Machine-learning estimates, not calculations

ML-estimated r2SCAN+rVV10 run on LaH2(111) (Fm-3m) deposited on Bi2O2Te(101) (I4/mmm) (remark: this method failed a lab check: work of separation) finished: work of separation = 1.47 J/m^2
ML-estimated r2SCAN+rVV10 run on WSi2(001) (I4/mmm) deposited on MnTe(10-12) (P63/mmc) (remark: this method failed a lab check: work of separation) finished: work of separation = 1.27 J/m^2
ML-estimated r2SCAN+rVV10 run on P63mc AlN(0001)A on Immm LiC(101) finished: work of separation = 1.31 J/m^2
ML-estimated r2SCAN+rVV10 run on I41/amd Sn(100) on Fm-3m Ag(111) finished: work of separation = 1.53 J/m^2
ML-estimated r2SCAN+rVV10 run on NbN(10-10) (P-6m2) deposited on MoSe2(0001) (P63/mmc) (remark: this method failed a lab check: work of separation) finished: work of separation = 0.44 J/m^2
ML-estimated r2SCAN+rVV10 run on TaN(10-10) (P-6m2) deposited on TaB(111) (Cmcm) finished: work of separation = 3.12 J/m^2
ML-estimated r2SCAN+rVV10 run on P63/mmc Zn(0001) on Pnnm PtGe2(010) finished: work of separation = 1.48 J/m^2
ML-estimated r2SCAN+rVV10 run on Ac(110) (Fm-3m) deposited on TaMoN(001) (P4/nmm) finished: work of separation = 1.56 J/m^2
ML-estimated r2SCAN+rVV10 run on CaAgP(10-10) (P-62m) deposited on CaAgAs(10-10) (P-62m) finished: work of separation = 2.51 J/m^2
ML-estimated r2SCAN+rVV10 run on WO3(001) (P4/nmm) deposited on Bi2Te3(0001) (R-3m) finished: work of separation = 0.23 J/m^2
ML-estimated r2SCAN+rVV10 run on Fd-3m Ti2C(100) on Fm-3m Al(100) finished: work of separation = 2.85 J/m^2
ML-estimated r2SCAN+rVV10 run on TbMg(110) (Pm-3m) deposited on ScPt(110) (Pm-3m) finished: work of separation = 2.24 J/m^2